Machine-learning estimates, not calculations

ML-estimated r2SCAN+rVV10 run on MgAg (110) on NiMnSb (110) finished: work of separation (WoS) = 1.9 J m-2
ML-estimated r2SCAN+rVV10 run on Pd4S (110) on RbLaS2 (0001) (remark: this method failed a lab check: work of separation) finished: work of separation (WoS) = 0.5 J m-2